Surrogate-model predictions

Task: estimate the ML-HSE06 result for the nearest-neighbour pair of the Fe_Si substitutional defect and Zn substituting for Si in 4H-SiC in P63mc.
Answer: equilibrium binding energy at the valence band's top 0.51 eV

Q: What does ML-predicted HSE06 give for Ba at a Ga site next to Zn at a Ga site in zinc-blende GaAs?
A: The binding energy of the neutral pair is 0.66 eV.

Task: estimate the ML-predicted HSE06 result for an empty O lattice site adjacent to the Na_i defect in baddeleyite-type HfO2.
Answer: binding energy (positive if they attract) (v_O(0) + Na_i(+1) → v_O–Na_i(+1)) 0.64 eV

Task: estimate the ML-HSE06 result for Sc on Mg's site next to interstitial Cl in MgO in Fm-3m.
Answer: binding energy for Sc_Mg(+1) + Cl_i(+1) → Sc_Mg–Cl_i(+2) -0.37 eV

Task: estimate the surrogate HSE06 result for the nearest-neighbour pair of Sb substituting for Si and substitutional P on the Si site in α-quartz SiO2.
Answer: binding energy (positive if they attract) (P_Si(-1) + Sb_Si(-1) → P_Si–Sb_Si(-2)) 0.7 eV

Task: estimate the ML-predicted HSE06 result for the Si_O-C_i complex in β-Ga2O3 in C2/m.
Answer: binding energy in the neutral charge state 2.02 eV

Q: What does ML-predicted HSE06 give for the N_O-Se_O pair in HfSiO4 in I41/amd?
A: The association energy for N_O(+1) + Se_O(+2) → N_O–Se_O(+3) is 1.79 eV.

Task: estimate the ML-HSE06 result for Na in place of one Ga atom beside a Mg atom occupying a Ga site in wurtzite GaN.
Answer: binding energy associated with Mg_Ga(0) + Na_Ga(+1) → Mg_Ga–Na_Ga(+1) 0.82 eV